A fitted model's guesses for real and hypothetical materials:

| formula | functional | n-type barrier height [eV] |
|---|---|---|
| Pb(001) on YAlO3(001) (orthorhombic perovskite structure) | ML-r²SCAN+rVV10 with HSE06 band edges | 3.47 |
| MgCO₃(101̄4) (calcite structure)–Al(111) interface | ML-r²SCAN+rVV10 with HSE06 band edges | 2.08 |
| Ga(010) on LaAlO3(10−10) (rhombohedral perovskite structure) | ML-r²SCAN+rVV10 with HSE06 band edges | 1.72 |
| V(110) on La2SiO5(100) (X1 oxyorthosilicate structure) | ML-r²SCAN+rVV10 with HSE06 band edges | 1.66 |
| Fe(110) on LaOCl(001) (matlockite structure) | ML-r²SCAN+rVV10 with HSE06 band edges | 1.55 |
| Sn-ended SrSnO₃(010) (orthorhombic perovskite structure)–TiAl(101) interface | ML-r²SCAN+rVV10 with HSE06 band edges | 0.09 |
| YF₃(111) (β-YF3 structure)–Mg(0001) interface | ML-r²SCAN+rVV10 with HSE06 band edges | 2.83 |
| Pd(111) on LaInO3(100) (orthorhombic perovskite structure) | ML-r²SCAN+rVV10 with HSE06 band edges | 2.06 |
| SrSnO₃(001) (orthorhombic perovskite structure)–V(110) interface | ML-r²SCAN+rVV10 with HSE06 band edges | -0.25 |
| SrO-ended SrTiO₃(001) (cubic perovskite structure)–Mo(110) interface | ML-r²SCAN+rVV10 with HSE06 band edges | 0.20 |
| Rh(111) on MgAl2O4(001) (spinel structure) | ML-r²SCAN+rVV10 with HSE06 band edges | 3.63 |
| Y₂Si₂O₇(110) (thortveitite structure)–Pt(001) interface | ML-r²SCAN+rVV10 with HSE06 band edges | 3.18 |